ML-DFT (r2SCAN) predicts that the potassium silver uranium sulfide KAgU2S5 in #140 (at 300 kelvin) has an isotopically pure lattice thermal conductivity of 1.05 W/(m K).
ML-DFT (r2SCAN) gives the magnesium niobium nitride Mg2NbN3 in #14 an estimated electronic band gap of 1.48 eV.
ML-DD-RSH-CAM gives Cr substituting for Be in Be5Te3Se2 in #119 (remark: further charges may be stable) an acceptor level (-1/0) above Ev of 1.71 eV.
ML-r²SCAN with HSE06 band edges gives Sn substituting for In in ZnInGaO4 (indium gallium zinc oxide) in #63 (remark: further charges may be stable) a donor level (0/+1) above Ev of 2.70 eV.
ML-DFT (r2SCAN) gives an Al3Ru gate on ZrO2, interfacial oxygen 4.5 nm⁻² (remark: a learned potential made the glass) an unrelaxed interfacial separation energy per unit area of 3.48 J/m².
ML-hybrid DFT (HSE06) predicts that AgInSiSe4 in I-4 has a ΔEf of -0.54 eV atom⁻¹.
ML-DFT (r2SCAN) gives non-crystalline 68.2SiO2·11.7Sc2O3·20.1MgO (remark: a learned potential made the glass) an energy of formation of -3.07 eV atom⁻¹.
an ML model of a learned potential gives a-Si0.54Al0.34Sc0.12ON0.51 a density of 2.87 g/cc.
ML-DFT (r2SCAN) predicts that non-crystalline Sb34Te7Se59 (remark: a learned potential made the glass) has a low-frequency dielectric constant of 29.7.
ML-r²SCAN+rVV10 predicts that tetragonal TeO2(110) covered by cubic Ar(100) (remark: this method failed a lab check) has an ideal work of separation (W_sep) of 0.12 J/m².
ML-r²SCAN+rVV10 gives SnCPH3O3 (2L) (remark: this method failed a lab check) a work of adhesion (Wad) of 0.205 J/m².
ML-DFT (r2SCAN) gives the cobalt selenide Co5Se8 in #216 a bulk elastic modulus of 71 GPa.
ML-DFT (r2SCAN) predicts that the (10-7) surface of Tb3Mg8 in C2/m has a work function of 3.57 eV.
ML-r²SCAN+rVV10 predicts that Cs3K4Th2AgSe6S2 in #12 has an electron effective mass of 0.89 m_0.
ML-r²SCAN+U gives Ca3Al2Hf3O12 in Ia-3d a shear modulus G of 78 GPa.
ML-DFT (r2SCAN) predicts that the scandium manganese palladium carbide Sc18MnPd2C3 in #12 has a ΔEf of -0.33 eV atom⁻¹.
ML-DFT (r2SCAN) gives a-Co56Zn42Nb2 (remark: a learned potential made the glass) a formation energy E_f of 0.10 eV atom⁻¹.
ML-r²SCAN+rVV10 predicts that Be3GeP2Se2 in #115 (temperature: 300) has a κL (avg., isotopically pure, 300 K, r2SCAN-BTE) of 88 W/(m K).
ML-r²SCAN+rVV10 predicts that a (010)-oriented surface of neptunium telluride NpTe3 in #63 has a work function of 5.03 eV.
ML-r²SCAN+rVV10 with HSE06 band edges predicts that P6/mmm SrPd5(10-10) on P4/nmm SnO(001) (remark: this method failed a lab check) has an n-type Schottky barrier height of 0.02 eV.
ML-HSE06 + SOC gives Zn0.5625Cd0.4375Se/In0.125Al0.1875Ga0.6875As0.5625Sb0.4375 on InP(110) (remark: this method failed a lab check) a VBO (first layer − the second layer) of -1.24 eV.
ML-r²SCAN+rVV10 predicts that the Si3Te4 (001) surface in #19 has an E_vac − E_VBM of 5.14 eV.
an ML model of the study of a defect (r²SCAN, against HSE06's band edges) gives Ni substituting for Cu in Cu2ZnGeTeS3 in #8 (remark: further charges may be stable) a defect formation energy E_f (EF at midgap, most favorable chemical potentials) of 0.68 eV.
ML-DFT (PBEsol) gives intermetallic YNi4Pd8 in #139 a ΔEf of -0.21 eV atom⁻¹.